Surrogate-model predictions

a titanium monoboride (101)/CaMg2Sb2(0001) stack was studied in ML-estimated r2SCAN+rVV10 (remark: this method failed a lab check: work of separation), where its work of separation equals 2 J/m2.

Within ML-estimated r2SCAN+rVV10, I4/mcm Mo5Si3(110) on Cmc21 K2S3(110) (remark: this method failed a lab check: work of separation) is found to have a work of separation of 1.59 J/m2.

Within ML-estimated r2SCAN+rVV10, a tungsten disilicide (001)/erbium antimonide (100) stack is found to have a work of separation of 1.68 J/m2.

Within ML-estimated r2SCAN+rVV10, an yttrium dihydride (110)/hexagonal gallium nitride (11-20) stack (remark: this method failed a lab check: work of separation) is found to have a work of separation of 1.71 J/m2.

Within ML-estimated r2SCAN+rVV10, a LaMg3(100)/c-BN(110) stack (remark: this method failed a lab check: work of separation) is found to have a work of separation of 1.32 J/m2.

Within ML-estimated r2SCAN+rVV10, a tantalum disulfide (0001)/tantalum dioxide (101) stack is found to have a work of separation of 1.52 J/m2.

Within ML-estimated r2SCAN+rVV10, Fd-3m YPt2(111) on Fm-3m Pd(110) is found to have a work of separation of 4.35 J/m2.

an aluminum phosphide (100)/tin monoxide (001) stack was studied in ML-estimated r2SCAN+rVV10, where its work of separation equals 0.72 J/m2.

Within ML-estimated r2SCAN+rVV10, a bismuth iridate (111)/Ir4Si5(10-1) stack is found to have a work of separation of 2.4 J/m2.

Within ML-estimated r2SCAN+rVV10, a LiPd(0001)/zinc(0001) stack is found to have a work of separation of 2.24 J/m2.

Within ML-estimated r2SCAN+rVV10, a copper(II) sulfide (0001)/trichromium silicide (111) stack is found to have a work of separation of 3.99 J/m2.

Within ML-estimated r2SCAN+rVV10, a pentaniobium trisilicide (101)/copper diselenide (010) stack is found to have a work of separation of 3.42 J/m2.

Within ML-estimated r2SCAN+rVV10, the interface between Cu3Au(111) and polar orthorhombic hafnia-structured hafnium oxide (100) (remark: this method failed a lab check: a work of adhesion's change between two substrates) is found to have a work of separation of 0.86 J/m2.

I4/mmm Sr2TiO4(001) on Cmcm La3TaO7(001) was studied in ML-estimated r2SCAN+rVV10, where its work of separation equals 1.68 J/m2.

a nickel(111)/nickel nitride (0001) stack was studied in ML-estimated r2SCAN+rVV10, where its work of separation equals 4.27 J/m2.

a potassium telluride (110)/orthorhombic strontium zirconate (001) stack was studied in ML-estimated r2SCAN+rVV10, where its work of separation equals 0.72 J/m2.